These calculated values have been blurred a little, so none is exact.

The approximate hybrid DFT (HSE06) functional places the energy barrier for three-dimensional migration for vacancy-assisted diffusion of substitutional S on As sites in zinc-blende AlAs (F4̄3m, q=-2) at about 2.93 eV.
For WSeTe on Mo0.5W0.5Te2, the conduction band lineup (top layer measured from the bottom layer) expected from approximate r²SCAN+rVV10 with HSE06 band edges is 0.3 eV.
The approximate hybrid DFT (HSE06) prediction for the E(Ge site, 3rd atomic layer of Ge) − E(main interface site) of In substituting for Ge or Si at the interface between Si₀.₅Ge₀.₅ and the Ge(001) substrate (1.55×10¹⁴ per cm²) (remark: the alloy is an ordered stand-in) is 0.0 eV.
According to approximate DFT (r2SCAN), the (0 0 1) in-plane migration barrier for Feᵢ diffusion in bulk 2H-WSe₂ (P6₃/mmc, q=0, unpaired electrons: 2) equals 0.96 eV.
For ZrSe₂/WS₂ bilayer, the conduction band lineup (top layer measured from the bottom layer) expected from approximate r²SCAN+rVV10 with HSE06 band edges is -0.6 eV.
Turning to a complex of a C interstitial defect and a substitutional Te atom in diamond cubic Si (remark: the host may rearrange around Te_Si–C_i(0)), the approximate hybrid DFT (HSE06) binding energy Eb (neutral pair from neutral constituents, energy released on pairing) amounts to about 1.67 eV.
This section concerns interfacial As-site S in the Al₀.₂₅Ga₀.₇₅As/GaAs(001) heterostructure (1.56×10¹⁴ per cm²), whose energy to move the impurity from the main interface site to the As site in the fourth atomic layer of GaAs in approximate DFT (r2SCAN) is 0.08 eV.
The approximate DFT (r2SCAN) data give the energy barrier for three-dimensional migration for Sb migration by the interstitial mechanism in SiC (F-43m, 3C, charge +3) (remark: r2SCAN's barrier changed by -0.59 eV from the smaller supercell to the larger, so it may not be converged in the cell's size; In r2SCAN a form with the displaced host atom further from the guest, or the host further rearranged, lies up to 0.5 eV below the lowest compact form) as 3.59 eV.
The value we adopt for the approximate DFT (r2SCAN) highest transition state energy for dopant hopping of Si migration by the vacancy mechanism in HfO2 (P21/c, monoclinic, on Hf's site, paired with a vacancy of Hf, charge -4) is 3.74 eV.
According to approximate r²SCAN with HSE06 band edges, the Ec − EF at the interface for an YRh₂/ZnO(101̄0) Schottky contact (remark: this method failed its lab check) equals about -0.4 eV.
At the approximate hybrid DFT (HSE06) level, the dopant energy at the interface relative to that in bulk AlN for Cu as an interstitial at the interface of AlN on GaN(0001) (2.85×10¹⁴ per cm²) is -0.55 eV.
The entry for a complex of a F interstitial defect and an Al-on-Si substitution in low quartz (SiO₂) (remark: Al_Si–F_i(0) can rearrange into a lower defect; Al_Si–F_i can rearrange into a lower defect; F_i can rearrange into a lower defect) records the approximate hybrid DFT (HSE06) binding energy Eb (neutral pair from neutral constituents, energy released on pairing) as about 1.0 eV.
